Estimates for ideal, clean interfaces

PtIn₂ (111) with a zirconium monosilicide (010) overlayer; ML-predicted r²SCAN+rVV10; W_sep 1.75 J/m2